# Properties predicted by machine learning

[ML-r2SCAN+rVV10] NbS2/1L MoSi2N4 junction: unrelaxed W_sep = 0.32 J/m^2
[ML-DFT-r2SCAN] ScAuIn in F-43m: estimated Eg = 0.00 eV
[ML-HSE06 + SOC] MgS1−xSex (x = 0.5625)/GaAs1−xPx (x = 0.6875) heterostructure (substrate: GaAs(001)) (remark: this method failed a lab check): barrier height for holes going from MgS0.4375Se0.5625 to GaAs0.3125P0.6875 = -1.78 eV
[ML-DFT-r2SCAN] YRhO3 in Pnma: estimated Eg = 1.17 eV
[ML-DFT-r2SCAN] MnCoRu6 in Pmm2: formation energy from the elements = 0.07 eV per atom
[ML-r2SCAN+rVV10 with HSE06 band edges] GeAsSe (001)/K2Te (110): barrier height for holes going from GeAsSe to K2Te = -0.81 eV
[ML-DFT-r2SCAN] PuTeO in Ibam: shear modulus G = 32.4 GPa
[ML-r2SCAN+U] NiSn3(PO4)4 in Pm: average electron effective mass = 0.99 mₑ
[ML-DFT-r2SCAN] Sc3Ga2Mn2S2 in R-3m, neutral S vacancy, S-rich: ΔEf = 4.59 eV
[ML-r2SCAN+U] NiFeTa4O12 in Cmmm, temp. 300 K: isotope-pure lattice thermal conductivity (LTC) = 6.4 W m⁻¹ K⁻¹
[ML-DFT-PBEsol] Dy2Ni2Pt in P4/mbm: formation energy from the elements = -0.68 eV per atom
[ML-r2SCAN+rVV10 with HSE06 band edges] SrMg2Bi2 (0001)/InGaAs2 (100) [zincblende (110)]: barrier height for holes going from SrMg2Bi2 to InGaAs2 = 0.57 eV
[ML-HSE06 + SOC] HgxZn1−xTe (x = 0.0625)/AlxGa1−xSb (x = 0.625) heterostructure (substrate: InP(110)) (remark: this method failed a lab check): barrier height for holes going from Hg0.0625Zn0.9375Te to Al0.625Ga0.375Sb = -0.54 eV
[ML-DFT-HSE06] Sr3Sb2(PO4)4 in C2/c, (11-1) face, from the bulk band edges: ionization potential (IP) = 7.40 eV
[ML-r2SCAN+rVV10] monolayer PtSe2 on TiN(100): unrelaxed W_sep = 1.02 J/m^2
[ML-r2SCAN+rVV10 with HSE06 band edges] RbCdCl3 in Pnma, O on Cl's site (remark: further charges may be stable): (−/0) thermodynamic transition level above the valence band edge = 2.15 eV